Estimated by a model fitted to DFT

tetragonal ZrO2, Fe_Zr with a neighbouring V_Zr in the -4 charge state / estimated r2SCAN / diffusion barrier: 2.78 eV
SiC, vacancy-mediated O_C (V_C partner), q = 0, 3C / surrogate r2SCAN / activation energy for migration: 3.98 eV
garnet Y3Al5O12, Cl_O with a neighbouring V_O in the +1 charge state / ML-estimated r2SCAN / migration enthalpy: 3.8 eV
rock-salt TaC, Ag(Ta) diffusing via V(Ta) / surrogate r2SCAN / diffusion barrier: 4.42 eV
wurtzite BeO, Cr atom at an interstitial site [+3] / surrogate r2SCAN / energy barrier for diffusion (excluding formation): 2.18 eV
ZnSe in F-43m, Zr(i) in the +2 charge state, zinc-blende / ML-predicted r2SCAN / rate-limiting migration barrier: 1.28 eV
C in Fd-3m, interstitial Re diffusion, diamond-cubic, charge +3 / estimated r2SCAN / migration enthalpy: 3 eV
InGaZnO4 in P2/m, interstitial Ar diffusion, ordered crystalline, charge 0 / ML-predicted r2SCAN / diffusion barrier: 0.98 eV
Si, As on interstitial sites [0], diamond-cubic / estimated HSE06 / migration barrier: 0.3 eV
WS2 in P63/mmc, Sb_int^-1, bulk 2H / estimated HSE06 / rate-limiting migration barrier: 1.09 eV
WSe2 in P63/mmc, S migration by the interstitial mechanism, bulk 2H, charge -2 / ML-predicted r2SCAN / migration barrier: 1.44 eV
CdTe in F-43m, interstitial Ta carrying total charge +3, zinc-blende / estimated r2SCAN / rate-limiting migration barrier: 1.21 eV
InP, Ti on interstitial sites carrying total charge 0, zinc-blende / surrogate HSE06 / migration barrier: 1.15 eV
SnO2 in P42/mnm, Zr_int with charge +3, rutile / surrogate r2SCAN / energy barrier for diffusion (excluding formation): 1.17 eV
GaN, Mn interstitial with charge +1, wurtzite / ML-estimated r2SCAN / migration barrier: 1.22 eV
Ir in Fm-3m, boron migration by the vacancy mechanism, fcc, on Ir's site, paired with a vacancy of Ir / ML-r2SCAN / migration barrier: 1.54 eV